These notes report only estimates from a machine-learned model of what the named methods would give, not calculations or measurements. Some random noise has been added.

The ML-estimated r2SCAN+rVV10 result for the relaxed adhesion energy (work per area to split the interface, minimized over which surface keeps the impurity) of the Mg(0001)/ζ-Fe2N-type Mo2C(111) junction incorporating O at an areal density of 8.2 nm^-2 (remark: this method has passed no lab check, and failed one on pairs that react) is 1.7 J/m2.
With exchange and correlation described by ML-estimated r2SCAN, the minimum segregation energy (interface minus semiconductor interior, at the most favourable site) for N substituting for Ge at the buried interface of Yb3Ge5-covered Ge(001) (remark: an idealized interface) is about -2.2 eV.
The ML-estimated r2SCAN data give the bulk-to-interface transfer energy (dopant energy at the best interface site minus that in the semiconductor) for B occupying one Ge site at the interface of ZrSi on Ge(111) (remark: an idealized interface) as -1.02 eV.
If ML-estimated HSE06 is used for the first-neighbour pair formed by Ti at a site normally held by B and an interstitial Li atom in BN (F-43m), the resulting binding energy (drop in energy from two distant neutral defects to one neutral pair) is 0.98 eV.
ML-estimated HSE06 total cluster binding energy for the dopant-decorated vacancy Mg2V in germanium (remark: all defects neutral): about 2.9 eV.
If ML-estimated HSE06 is used for one Sn atom in place of a host Ge atom and the Al interstitial on neighbouring sites in Ge (Fd-3m), the resulting binding energy (energy released when two neutral defects form a neutral pair) is about 0.6 eV.
For Mg at a site normally held by Si placed at the Zr5Pb3-on-Si(001) interface (remark: an idealized interface), the solute segregation energy (energy with the dopant at its preferred interface site less that with it in the semiconductor) at the ML-estimated r2SCAN level of theory is -2.81 eV.
For silicon containing the Cu_Si substitutional defect and interstitial vanadium as nearest neighbours, ML-estimated HSE06 gives the pair dissociation energy (energy needed to split the neutral pair into isolated neutral defects) as 2.51 eV.
Our ML-estimated HSE06 estimate of the pair dissociation energy (energy needed to split the neutral pair into isolated neutral defects) for a single Au interstitial and the Fe_Ce substitutional defect in adjacent positions in the fluorite CeO2 lattice is 3.5 eV.
Evaluating the complex binding energy (sum of the two neutral formation energies minus that of the neutral pair) for N at an interstitial site in the first coordination shell of an extra N atom between lattice sites in Ge (Fd-3m) with ML-estimated HSE06 gives 1.17 eV.
ML-estimated HSE06 puts the neutral-pair binding energy for an extra Sc atom between lattice sites next to La occupying one Sn site in litharge-type SnO at 0.6 eV.
The best-site segregation energy that ML-estimated r2SCAN assigns to Mn at an interstitial site placed at the amorphous SiO2-on-Si(001) interface (remark: an idealized interface; a learned potential made the glass) is -0.02 eV.
The work of adhesion (energy per area to part the interface into relaxed surfaces, leaving the impurity where the energy is lower) obtained with ML-estimated r2SCAN+rVV10 for the interface between Ti(0001) and CaF2(111) (fluorite structure) containing Cl at 4.5 atoms per nm² (remark: this method failed a lab check: a work of adhesion's change between two substrates) is 0.50 J/m2.
If ML-estimated HSE06 is used for the Cu interstitial next to F occupying one O site in fluorite CeO2 (remark: all defects neutral), the resulting pair binding energy is 0.41 eV.
Next is the Yb/Si(110) heterointerface hosting N at an interstitial site (remark: an idealized interface), where ML-estimated r2SCAN puts the solute segregation energy (energy with the dopant at its preferred interface site less that with it in the semiconductor) at -2.3 eV.
In the ML-estimated r2SCAN description of an interface between Zr5Ge3 and Si(111) containing substitutional N on the Si site (remark: an idealized interface), the dopant segregation energy (best interface site relative to the semiconductor interior, negative if the interface is preferred) is -2.91 eV.
